Compound; Space group; Case; Theory; Remark; Result
IrWB4; P-6m2; -; ML-DFT (r2SCAN); -; Drude plasma frequency 4.69 eV
SnHf3O8; P1; temperature: 300; ML-DFT (r2SCAN); -; isotropic average of the lattice thermal conductivity tensor at 300 K without isotopic disorder (phonon Boltzmann equation, r2SCAN meta-GGA) 8.0 W m-1 K-1
samarium nickelate (SmNiO3); P4/mmm; -; ML-hybrid DFT (HSE06); 4f levels left out; estimated energy gap 0.00 eV
bcc Cr(110)/tetragonal Tb2O2Te(103); -; -; ML-r2SCAN+rVV10 with HSE06 band edges; "this method failed a lab check; 4f levels left out"; n-type barrier height 0.22 eV
MgAg on ZnS(001); -; -; ML-DFT (r2SCAN); -; areal energy density of the interface -0.32 J m⁻²
ZnPt3Si3; Imm2; -; ML-DFT (r2SCAN); -; incompressibility 168 GPa
Fe4Ni3; P6/mmm; Ni and Fe on each other's sites, charge: 0; ML-DFT (r2SCAN); -; formation energy of a pair of neighbouring anti-site defects 0.09 eV
Ba16.7Ge11.7Si10.5O61.1 glass; -; -; ML-r2SCAN+rVV10; a learned potential made the glass; density ρ 4.47 g/cm^3
AuLaSrS3; Cmcm; -; ML-hybrid DFT (HSE06); -; estimated energy gap 2.54 eV
Pr6Ni6BAsN8; Cc; -; ML-DFT (r2SCAN); -; incompressibility 149 GPa
Ra2C3O8; P21/c; neutral Ra vacancy, Ra-rich; ML-DFT (r2SCAN); -; ΔEf 10.35 eV
rock-salt KF(100)/hexagonal CuScO2(11-20); -; -; ML-r2SCAN+rVV10; this method failed a lab check; work of interfacial separation 0.79 J m⁻²
PbLa2Se; I4_1/amd; -; ML-r2SCAN+rVV10; -; average linear thermal expansivity at T = 300 K 10.8 ppm/K
Sc3PbNa3O8; R-3m; -; ML-DFT (r2SCAN); -; shear elastic modulus 57 GPa
C12H12N2O3; P-1; Al on N's site, in the growth that favours it most; ML-r2SCAN with HSE06 band edges; further charges may be stable; formation energy (EF = Eg/2) 4.47 eV
amorphous C45Fe13Nb42; -; -; ML-DFT (r2SCAN); "a learned potential made the glass; the modulus is about 15% above a fully relaxed glass's"; E-modulus 190 GPa
Pa7ZnFeIr16Ru7; P3m1; -; ML-DFT (r2SCAN); -; estimated energy gap 0.00 eV
Fe5Sn(PO4)6; R3; -; ML-r2SCAN+U; without LO-TO splitting; highest Γ-point phonon frequency 1197 cm^-1
K18.5Si17.1B8.4O56 glass; -; -; ML-r2SCAN+rVV10; a learned potential made the glass; density ρ 2.24 g/cm^3
InP/amorphous Tm0.6Ta0.4O1.9 interface; -; -; ML-r2SCAN with hybrid band edges; "a learned potential made the glass; this method failed a lab check; 4f levels left out"; ΔEc (Tm0.6Ta0.4O1.9 relative to InP) 2.40 eV
Sc4OTe5; C2/m; (110) surface plane, from the bulk band edges; ML-hybrid DFT (HSE06); -; VBM depth below vacuum 5.41 eV
Al2MgGeN4; Pc; -; ML-DFT (r2SCAN); -; isotropic average of the lattice thermal conductivity tensor at 300 K without isotopic disorder (phonon Boltzmann equation, r2SCAN meta-GGA) 92 W m-1 K-1
1L WSSe (Se side down)/Rh(111) interface; -; -; ML-r2SCAN+rVV10; -; Wad (unrelaxed) 1.23 J m⁻²
GaAs/amorphous Ta0.9Hf0.1O2.45 interface; -; -; ML-r2SCAN with hybrid band edges; "a learned potential made the glass; this method failed a lab check"; ΔEc (Ta0.9Hf0.1O2.45 relative to GaAs) 1.19 eV
BaZrAlInCo2; Pmmm; (112) surface; ML-RPBE; -; hydrogen adsorption energy calculated with the RPBE functional -0.71 eV
BiSrBa2O6; P-31c; (10-10) surface plane; ML-DFT (r2SCAN); -; vacuum work function 4.21 eV
Ti5Ga2As2; Cmce; -; ML-DFT-PBEsol; -; room-temperature resistivity 92 μΩ·cm
AuCo3Zn2; R-3m; (01-18) surface plane; ML-DFT (r2SCAN); -; vacuum work function 4.52 eV
MoSi2-type TaNi2(001)/chalcopyrite MgGeP2(001); -; -; ML-r2SCAN+rVV10; this method failed a lab check; work of interfacial separation 3.26 J m⁻²
Li15Mn5Cr6S4O30; P-1; -; ML-r2SCAN+U; -; estimated energy gap 1.58 eV
Cu6TiTe; P4/mmm; -; ML-DFT (r2SCAN); -; incompressibility 122 GPa
crystalline Pd3WN4/amorphous HfSiO4 interface; -; -; ML-DFT (r2SCAN); "a learned potential made the glass; this method failed a lab check"; effective work function (EWF) 4.69 eV